# Learned estimates of DFT results for possibly hypothetical materials (not first-principles results)

compound	symmetry	case	method	remark	result
GeS2	Fdd2	interstitial H	an ML model of the study of a defect (r2SCAN, against HSE06's band edges, with one trapped carrier's self-interaction removed)	further charges may be stable	defect's formation energy in mid-gap, under the growth that favours it 1.2 eV
α-HfW₂O₈	-	vacant O site, under the most favorable growth conditions for the defect	ML-r2SCAN with HSE06 band edges	further charges may be stable	formation energy with Fermi level in mid gap 0.2 eV
Zn₂SiO₄	Pbca, No. 61	Ag dopant on a Si site	an ML model of the study of a defect (r2SCAN, against HSE06's band edges)	further charges may be stable	defect's formation energy in mid-gap, under the growth that favours it 5.0 eV
Zn2Be3Te5	Cmc21	interstitial H	an ML model of the study of a defect (r2SCAN, against HSE06's band edges)	further charges may be stable	defect's formation energy in mid-gap, under the growth that favours it 1.4 eV
Sr3Ga2P4	C2/c	C on P's site, in the growth that favours it most	ML-r2SCAN with HSE06 band edges	further charges may be stable	formation energy with Fermi level in mid gap 2.2 eV
SeBeS2	Pna21	interstitial H, in the growth that favours it most	ML-r2SCAN with HSE06 band edges	further charges may be stable	formation energy with Fermi level in mid gap 1.5 eV
AgVO₃	Cm, No. 8	F dopant on an O site	an ML model of the study of a defect (r2SCAN, against HSE06's band edges)	further charges may be stable	defect's formation energy in mid-gap, under the growth that favours it 0.4 eV
La₂Nb₂O₅	P4₂/m, No. 84	Nb interstitial, under the most favorable growth conditions for the defect	ML-r2SCAN with HSE06 band edges	further charges may be stable	formation energy with Fermi level in mid gap 3.6 eV
Mo(SeO3)2	Pa-3	interstitial H, in the growth that favours it most	ML-r2SCAN with HSE06 band edges	further charges may be stable	formation energy with Fermi level in mid gap 0.2 eV
Y₄Ta₂O₁₁	P1̄, No. 2	W dopant on a Ta site, under the most favorable growth conditions for the defect	ML-r2SCAN with HSE06 band edges	further charges may be stable	formation energy with Fermi level in mid gap -0.4 eV
SrWTiO5F2	P21/c	Ti vacancy, in the growth that favours it most	ML-r2SCAN with HSE06 band edges	further charges may be stable	formation energy with Fermi level in mid gap 5.4 eV
NdTm₃S₆	P2₁/m, No. 11	interstitial F	an ML model of the study of a defect (r2SCAN, against HSE06's band edges)	further charges may be stable	defect's formation energy in mid-gap, under the growth that favours it 1.5 eV
Sr₃TaO₅	P2₁, No. 4	Sr interstitial, under the most favorable growth conditions for the defect	ML-r2SCAN with HSE06 band edges	further charges may be stable	formation energy with Fermi level in mid gap 3.6 eV
Ca₂CdAs₂	Cmc2₁, No. 36	As interstitial, under the most favorable growth conditions for the defect	ML-r2SCAN+rVV10 with HSE06 band edges	further charges may be stable	formation energy with Fermi level in mid gap 1.7 eV
SrBiO₂Br	Cmcm, No. 63	Lu dopant on a Bi site, under the most favorable growth conditions for the defect	ML-r2SCAN with HSE06 band edges	further charges may be stable	formation energy with Fermi level in mid gap 0.9 eV
Sc₂Se₃	Fddd, No. 70	N dopant on a Se site, under the most favorable growth conditions for the defect	ML-r2SCAN with HSE06 band edges	further charges may be stable	formation energy with Fermi level in mid gap 1.4 eV